All values below are estimates from a machine-learned model of what the named method would give, not calculations or measurements. Some random noise has been added.

The predicted neutral-state binding energy for P substituting for O adjacent to the S-on-O substitution in rutile GeO2, using ML-predicted HSE06, is 0.63 eV.
For a single Mo interstitial with a single H atom replacing O as its nearest neighbour in SnO2 (P42/mnm), we find the ML-predicted HSE06 binding energy (cost of moving the two defects far apart, all species neutral) to be 1.8 eV.
Result for the Zr_i defect as a nearest neighbour of a single Li interstitial in fluorite CeO2, ML-predicted HSE06 level, binding energy (drop in energy from two distant neutral defects to one neutral pair): about 0.65 eV.
Entry for the 1NN complex of the S interstitial with H at a site normally held by P in zinc-blende GaP: ML-predicted HSE06 binding energy (neutral pair relative to its separate neutral parts, positive if bound) = 3.5 eV.
With ML-predicted HSE06, the complex binding energy (sum of the two neutral formation energies minus that of the neutral pair) for the nearest-neighbour configuration of the Zr_Mo substitutional defect and Ag occupying one Mo site in monolayer MoSe2 is about 0.8 eV.
The value we adopt for the ML-predicted HSE06 neutral-pair binding energy (positive when the pair is more stable than its separate neutral parts) of In2O3 (Ia-3) containing Br on the O sublattice and interstitial Zr as nearest neighbours is -1.03 eV.
In ML-predicted HSE06, the pairwise binding energy associated with the N-on-Se substitution and the Cr adatom side by side in monolayer MoSe2 (remark: all defects neutral) is about 1.3 eV.
The short answer is that the ML-predicted HSE06 binding energy (drop in energy from two distant neutral defects to one neutral pair) for the Na_La substitutional defect directly beside W at an interstitial site in hexagonal La2O3 is 5.6 eV.
The entry for F at an interstitial site and the Ga_Ca substitutional defect on neighbouring sites in fluorite CaF2 records the ML-predicted HSE06 binding energy (separated minus paired, all defects neutral) as 6.8 eV.
Next is Cu2O (Pn-3m) containing a single Li interstitial and one P atom in place of a host O atom as nearest neighbours (remark: all defects neutral), where ML-predicted HSE06 puts the defect-pair binding energy at 1.6 eV.
Q: What is the ML-predicted HSE06 pair binding energy (neutral charge states, negative if unbound) for an extra S atom between lattice sites next to substitutional N on the O site in GeO2 (P42/mnm)? A: 2.2 eV.
